Q: What does ML-r2SCAN+U give for Co$_{2}$IrO$_{4}$(110) (Pnnm) (from the bulk band edges)?
A: The ionization potential is 5.15 eV.

Q: What does ML-DFT-HSE06 give for BaNbO$_{6}$SrY(001) (P4$_{2}$/n) (from the bulk band edges)?
A: The ionization potential is 5.65 eV.